Please note that all values here are machine-learned estimates of the indicated method's results, not actual calculations or measurements. Some random noise has been added.

The segregation energy per atom (most stable interface position minus a position inside the semiconductor) obtained with surrogate r2SCAN for an interstitial Ni atom at the NbNi3/Si(001) interface (remark: an idealized interface) is -0.97 eV.
For an extra Ni atom between lattice sites at the plane of contact between Ni2Ge and Si(110) (remark: an idealized interface), the segregation energy (energy change on moving the dopant from inside the semiconductor to its most stable interface site) at the surrogate r2SCAN level of theory is -1.3 eV.
Surrogate r2SCAN | C at a site normally held by Si at the plane of contact between La5Si3 (relaxed from COD 1531377) and SiGe(001) (remark: an idealized interface) | bulk-to-interface transfer energy (dopant energy at the best interface site minus that in the semiconductor) | about -1.8 eV
What does surrogate r2SCAN give for the interfacial segregation energy of an interstitial B atom at the boundary between Si(001) and a film of Ti2Cu3 (remark: an idealized interface)? about -4.15 eV.
If surrogate r2SCAN is used for substitutional S on the Si site located at the SiGe(001)/NiGa boundary (remark: an idealized interface), the resulting segregation energy (best interface site versus semiconductor bulk, negative values favour pile-up) is -1.2 eV.
Within the surrogate r2SCAN approximation, the segregation energy for the Se_Si substitutional defect at the interface of SiGe(110) with an overlayer of Ca (fcc) (remark: an idealized interface) takes the value -2.7 eV.
As for Sn substituting for Si at the Au2Ga (relaxed from COD 1510410)/Si(110) interface (remark: an idealized interface), the segregation energy (energy change on moving the dopant from inside the semiconductor to its most stable interface site) with surrogate r2SCAN comes out at about -0.6 eV.
The surrogate r2SCAN result for the dopant segregation energy (best interface site relative to the semiconductor interior, negative if the interface is preferred) of an interface between Hf3Si2 and Si(111) containing Au at an interstitial site (remark: an idealized interface) is -2.92 eV.
Density functional theory with surrogate r2SCAN puts the solute segregation energy (energy with the dopant at its preferred interface site less that with it in the semiconductor) for the P_Si substitutional defect at the interface that SiGe(001) forms with amorphous ScTaO4 (remark: an idealized interface; a learned potential made the glass) at about -1.02 eV.
Q: What is the surrogate r2SCAN segregation energy (final minus initial energy as the dopant leaves the semiconductor interior for the best interface site) for a single Ru interstitial where Pt2Sn3 (relaxed from COD 1522860) meets Si(111) (remark: an idealized interface)? A: -1.4 eV.
Within the surrogate r2SCAN approximation, the best-site segregation energy for C substituting for Ge where Ir (fcc) meets Ge(001) (remark: an idealized interface) takes the value -0.45 eV.
We report the surrogate r2SCAN interface segregation energy (lowest-energy interface site minus semiconductor bulk site) for Be at a site normally held by Si where PdCoO2 (delafossite) meets Si(111) (remark: an idealized interface) as -2.6 eV.
Density functional theory with surrogate r2SCAN puts the interface segregation energy (referenced to the dopant inside the semiconductor, negative if the best interface site attracts it) for an interstitial Ti atom where V meets Ge(001) (remark: an idealized interface) at about -2.7 eV.
With surrogate r2SCAN, the interface segregation energy (referenced to the dopant inside the semiconductor, negative if the best interface site attracts it) for a single Ti interstitial at the plane of contact between Os and Ge(001) (remark: an idealized interface) is about -3.1 eV.
Using surrogate r2SCAN, we find that the segregation energy (dopant energy at the best interface site minus that inside the semiconductor) for the B-on-Si substitution at the buried interface of amorphous Zr0.9Y0.1O1.95-covered Si(001) (remark: an idealized interface; a learned potential made the glass) is -0.5 eV.
If surrogate r2SCAN is used for Ga substituting for Si located at the SiGe(001)/WIr boundary (remark: an idealized interface), the resulting interfacial segregation energy (energy at the preferred interface site, taking the semiconductor interior as zero) is about -0.3 eV.
Our surrogate r2SCAN estimate of the bulk-to-interface transfer energy (dopant energy at the best interface site minus that in the semiconductor) for the Al interstitial in the interfacial region of Pt (fcc)/Ge(110) (remark: an idealized interface) is -4.16 eV.
If surrogate r2SCAN is used for Mg on the Si sublattice at the interface that Si(001) forms with ZrNi2Si2 (remark: an idealized interface), the resulting segregation energy is about -2.5 eV.
